Throughout this document, values are a machine-learned model's estimates of what the named functional would produce, not calculations or measurements. Some random noise has been added.

Within the ML-predicted HSE06 approximation, the binding energy (positive if they attract) (between neutral defects) for the Bi-Ti pair (Bi_Ge–Tiᵢ) in quartz-type germanium(IV) oxide takes the value 3.1 eV.
According to ML-predicted r2SCAN, the interfacial segregation energy for Ga on the Si sublattice at the boundary between Si (110) and a film of VPt2 (remark: an idealized interface) equals about -0.99 eV.
Based on ML-predicted HSE06, the complex binding energy for neutral defects (> 0 is attractive) for a substitutional Pd impurity at the Zn site paired with a substitutional Si impurity at the Te site in zinc telluride is estimated at about 2.22 eV.
Next is Ga on Mo's site next to Te on S's site in 2H-MoS2 (P63/mmc), where ML-predicted HSE06 puts the association energy (neutral defects, positive = bound) at 0.2 eV.
With the ML-predicted r2SCAN functional, the relaxed separation energy per unit area for Co (0001) on LaScO3 (100) (orthorhombic perovskite type) with Cl at 12.4 atoms per nm² between them (remark: not checked against measurements) works out to about 0.9 J/m².
For Sb (0001) deposited over F at 0.86 monolayer coverage on CoSi2 (111) (fluorite type) (remark: not checked against measurements), the relaxed separation work expected from ML-predicted r2SCAN is 0.1 J/m².
If ML-predicted HSE06 is used for interstitial O adjacent to Ni incorporated on the Al sublattice (O<sub>i</sub>–Ni<sub>Al</sub>) in wurtzite AlN, the resulting binding energy E<sub>b</sub> for neutral pair from neutral constituents (positive means attraction) is about 1.9 eV.
Property: interface segregation energy (referenced to the dopant inside the semiconductor, negative if the best interface site attracts it); system: the Li/Si (111) heterointerface hosting the Fe interstitial (remark: an idealized interface); ML-predicted r2SCAN value: -0.85 eV.
Entry for Nb (110) bonded to Pb-ended PbTiO3 (100) (tetragonal perovskite type) with Zr at a coverage of 3/4 ML in between (remark: not checked against measurements): ML-predicted r2SCAN separation energy per unit area (after relaxation, impurity kept on the side that minimizes the energy) = about 2.6 J/m².
For the best-site segregation energy (interface minus semiconductor interior) for substitutional In at the buried interface of C49-TiSi2-covered Ge (110) (remark: an idealized interface), the ML-predicted r2SCAN value is -0.5 eV.
Checked the ML-predicted HSE06 binding energy E<sub>b</sub> for neutral defects (> 0 is attractive) for a hydrogen–lithium defect pair (H<sub>i</sub>–Li<sub>i</sub>) in cubic scandia (Ia-3) and got 0.6 eV.
At the ML-predicted HSE06 level, the stepwise interstitial binding energy for a single vanadium interstitial added to a complex of one vacancy and two Sb on adjoining lattice sites in α-germanium (remark: all defects neutral) is about 2.33 eV.
The entry for the (Ag(i) + Hf(Zn)) complex in zinc-blende ZnTe records the ML-predicted HSE06 binding energy (positive if bound) for neutral pair from neutral constituents as 0.7 eV.
Method: ML-predicted HSE06; property: pair binding energy for neutral pair from neutral constituents (isolated defects minus complex); structure: a complex of selenium at the nitrogen position and palladium at the silicon position in beta-silicon nitride; value: 6.7 eV.
Property: segregation energy (best interface site versus semiconductor bulk, negative values favour pile-up); system: the Se-on-Si substitution at the amorphous In0.9P0.1O1.6/Si (001) interface (remark: an idealized interface; a learned potential made the glass); ML-predicted r2SCAN value: about -1.5 eV.
